Output of a DFT surrogate (not first-principles results)

Crystal  Space group  Method  Mean phonon frequency [cm-1]
Mn<sub>3</sub>Fe<sub>3</sub>Cu<sub>6</sub>O<sub>2</sub>  Pnma, no. 62  ML-r²SCAN  210
ordered BaSe<sub>0.75</sub>S<sub>0.25</sub>  R-3m, no. 166  ML-r²SCAN+rVV10  106
Sr2CdO3  Fddd  ML-r²SCAN  226
Y<sub>12</sub>Lu<sub>2</sub>ScGe<sub>3</sub>S<sub>12</sub>  I4/m, no. 87  ML-r²SCAN+rVV10  186
Th3P4-type La<sub>3</sub>S<sub>4</sub>  -  ML-r²SCAN+rVV10  157
Cs6MnF12  P-1  ML-r²SCAN+U  190
ZrOsP  P-62m  ML-r²SCAN  203
scandium dioxide (ScO<sub>2</sub>)  C2/m, no. 12  ML-r²SCAN  398
lanthanum disilicate (La<sub>2</sub>Si<sub>2</sub>O<sub>7</sub>)  Fd-3m, no. 227  ML-r²SCAN  397
Cs19InAs4S16F8  P-1  ML-r²SCAN  138
Mn<sub>2</sub>ZrTe<sub>4</sub>  C2/m, no. 12  ML-r²SCAN+rVV10  114
Mg<sub>2</sub>InIrTeO<sub>8</sub>  C2, no. 5  ML-r²SCAN  382
ZrHg<sub>3</sub>Sb<sub>6</sub>Rh<sub>2</sub>S<sub>17</sub>  Imm2, no. 44  ML-r²SCAN+rVV10  190
NbLi4RbO5  R3  ML-r²SCAN  381
MgCaTiO<sub>4</sub>  P4<sub>1</sub>22, no. 91  ML-r²SCAN  373
Ca2TaBiO6  R3  ML-r²SCAN  304
Sr<sub>3</sub>Ca<sub>3</sub>B<sub>2</sub>P<sub>2</sub>O<sub>6</sub>  P-1, no. 2  ML-r²SCAN  366
K<sub>2</sub>RbSe<sub>3</sub>  Pm, no. 6  ML-r²SCAN+rVV10  104
YLiTeS  R-3m, no. 166  ML-r²SCAN+rVV10  187
Li<sub>6</sub>Po<sub>2</sub>TePb<sub>6</sub>Se<sub>6</sub>  C2, no. 5  ML-r²SCAN+rVV10  131
Ca<sub>3</sub>(BTe<sub>3</sub>)As  P6<sub>3</sub>/mmc, no. 194  ML-r²SCAN  177
SrNa<sub>2</sub>SiOS<sub>3</sub>  P1, no. 1  ML-r²SCAN  251
Mn<sub>2</sub>In<sub>5</sub>Fe<sub>2</sub>Sn<sub>6</sub>  Cmme, no. 67  ML-r²SCAN  114
BaCo(PO<sub>4</sub>)<sub>2</sub>  R-3, no. 148  ML-r²SCAN+U  479